Be2C(111) (Fm-3m) covered by Pb(100) (Fm-3m) by ML-r²SCAN+rVV10 with HSE06 band edges (remark: this method failed a lab check) => n-type Schottky barrier height 1.33 eV
GaAs0.75P0.25/Si0.46875Ge0.5Sn0.03125 interface, (001) orientation, at the in-plane lattice constant of Ge by ML-HSE06 + SOC (remark: this method failed a lab check) => electron barrier from the first layer into the second layer -0.29 eV
CoAl15Bi8As8 in C2 by ML-r²SCAN+rVV10 => bulk modulus B 60 GPa
Co2AlGdO6 in R3 by ML-HSE06 => predicted VBM–CBM gap 3.65 eV
amorphous Ga0.46In0.32W0.22O1.83 by ML-r²SCAN+rVV10 (remark: a learned potential made the glass) => mass density 6.08 g/cm³
C13H11N3O3S in C2 by ML-r2SCAN => hole effective mass mp* 8.9 m0
Ga7N in P-43m, Ga vacancy hopping, path: the easiest by ML-r²SCAN on a learned potential's paths => activation barrier for hopping 0.46 eV
Ti5Cu6Ga in Immm by ML-r2SCAN => predicted VBM–CBM gap 0.00 eV